Surrogate-model predictions

- rhombohedral Bi$_2$Se$_3$ (0001) on top of trigonal ThCu$_2$P$_2$ (10$\bar{1}$1): estimated r²SCAN+rVV10 interface separation energy 0.67 J m⁻²
- orthorhombic Nb$_2$C (100) on top of orthorhombic Rb$_2$S$_3$ (110): estimated r²SCAN+rVV10 (remark: this method failed a lab check: work of separation) interface separation energy 1.68 J m⁻²
- cubic SrHg (110) on top of trigonal Ta$_2$C (01$\bar{1}$1): estimated r²SCAN+rVV10 interface separation energy 2.12 J m⁻²
- tetragonal FePd (101) on top of tetragonal GeO$_2$ (100): estimated r²SCAN+rVV10 (remark: this method failed a lab check: work of separation) interface separation energy 1.12 J m⁻²